Ba2MgAs2 (Cmc21), V on Mg's site by ML-HSE06 (remark: further charges may be stable) → acceptor level (0/-) above Ev 1.44 eV
BiSiTe₃ (R3̄), tellurium-site antimony (Sb(Te)) by ML-r2SCAN+rVV10 with HSE06 band edges (remark: further charges may be stable) → acceptor level (0/-) above Ev 0.03 eV